Estimates, from a fitted model

ML-estimated a lattice parameter [nm]:
P-43m Cu3NbS3.96Se0.04 0.5498
Im-3 OsSi12 0.747
P-31m Ni(VS3)2 0.4989
P63/mmc Ti2FeO 0.3881
R-3 Mg2InSbO6 0.5304
P63/mmc Ba3CoV2O9 0.5920
P-4b2 NaNdBi2O5 0.699
I4/mmm Na3TlF6 0.754
I4/mmm Y3Ni4C3N4 0.3658
R-3c Sr2.98Ba0.02EuRhO6 1.022
Pm-3m B1.26O1.74SnN0.76 0.632
P63/mmc PrZnIn 0.4689
P4/nmm Yb0.96Pb0.04HI 0.4408
P63cm Cs2Mg2S6C6O3N6 0.920
R-3m CaIn2Se4 0.657
Im-3 BaN12 0.940
Ia-3d Ca3Ga2Sn3O12 1.216
Im-3 SrZn3Cr4O12 0.740
I-43d Ca3.38Sm0.62Bi3 0.986
P41212 GeH6C2S 0.915
F-43m AlTaGe 0.4702
I4/mmm Ni2SbZr2 0.704
Im-3 CaZn3Pt4O12 0.766
Im-3m Zr0.3W0.7 0.694